Approximate values from a learned model for known or invented materials:

When glassy Te0.68Sb0.19Ge0.13 is calculated with ML-r²SCAN+rVV10 (remark: a learned potential made the glass), the density is 5.7 g/cm³.
We ran ML-DFT (r2SCAN) on the (10-10) Nb2WOs3 surface in #164 and found that its surface energy is 2.8 J/m².
We ran ML-r²SCAN+rVV10 on glassy silicon boron hafnium oxynitride (B/(Si+B+Hf) = 0.06, Hf/(Si+B+Hf) = 0.05, N/(N+O) = 0.42) (remark: a learned potential made the glass) and found that its Young's modulus is 135 GPa.
When a rhombohedral PdCoO2(0001)/hexagonal aluminum nitride (10-10) junction is calculated with ML-r²SCAN+rVV10 (remark: this method failed a lab check), the work of separation is 3.4 J/m².
We ran ML-DFT (r2SCAN) on Cs3Sc12H16 in #166 and found that its bulk modulus is 40 GPa.
When Ag in an interstitial position in LiB7 in #74 is calculated with an ML model of the study of a defect (r²SCAN, against HSE06's band edges) (remark: further charges may be stable), the defect's formation energy in mid-gap, under the growth that favours it is 3.5 eV.
When Mg3Ti2Ga6Co9Rh2 in Cm is calculated with ML-DFT (r2SCAN), the plasma frequency is 2.2 eV.
We ran ML-DFT (r2SCAN) on Y2O2(O2) in #12 and found that its hole mass is 2.3 m_e.
When glassy Se0.59Te0.21Sb0.14Ga0.06 is calculated with an ML model of a learned potential, the density is 5.0 g/cm³.
We ran ML-DFT (r2SCAN) on the (010) Hf5Ga2 surface in #15 and found that its work function is 4.0 eV.
When Cu11La13N2S23 in #6 is calculated with ML-DFT (r2SCAN), the electronic permittivity by r2SCAN is 7.9.
We ran ML-DFT (r2SCAN) on Ce2PbH2 in #229 and found that its energy of formation is -0.7 eV per atom.
We ran ML-r²SCAN with hybrid band edges on an Al0.5Y0.5O1.09N0.27/gallium nitride stack (remark: a learned potential made the glass; this method failed a lab check) and found that its electron barrier is 1.6 eV.
When glassy Ta0.5Sc0.3Si0.2O2.1 is calculated with ML-DFT (r2SCAN) (remark: a learned potential made the glass), the formation energy is -3.1 eV/atom.
When the indium(001)–1L zirconium triselenide interface is calculated with ML-r²SCAN+rVV10, the unrelaxed work of separation is 0.8 J/m².
We ran ML-r²SCAN with HSE06 band edges on Ga at the Zn position in zinc germanium arsenide (ZnGeAs2) in #122 (in the growth environment that most promotes this defect) (remark: further charges may be stable) and found that its formation energy with Fermi level in mid gap is 0.3 eV.
We ran ML-r²SCAN+rVV10 with HSE06 band edges on Fm-3m PrN(100) on I-42d CuGaS2(101) (remark: 4f levels left out) and found that its valence offset (film less substrate) is 1.0 eV.
We ran ML-DFT (r2SCAN) on Zr3Sc8TiOs6I2Br4 in #40 and found that its shear modulus is 30 GPa.
We ran ML-r²SCAN+rVV10 with HSE06 band edges on a native O interstitial in SbO(IO3) in #29 (remark: further charges may be stable) and found that its transition level above valence band (+1/0) is 1.1 eV.
When mullite-type BiMn2O5 is calculated with ML-hybrid DFT (HSE06), the electronic permittivity is 6.5.
We ran ML-DFT (r2SCAN) on the Au5Sn/zinc oxide (0001) interface and found that its interface energy is 0.5 J/m².
We ran ML-DFT (r2SCAN) on Cu5Zn in #189 and found that its plasma frequency is 8.5 eV.
When the junction between In0.1875Al0.3125Ga0.5N and AlxGa1−xN (x = 0.25) grown on GaN(0001) is calculated with ML-HSE06 + spin-orbit coupling (remark: this method failed a lab check), the hole barrier from the first layer into the second is 0.2 eV.
We ran ML-DFT (r2SCAN) on a dilute Rh impurity in fcc platinum and found that its heat of solution from its element is -0.2 eV.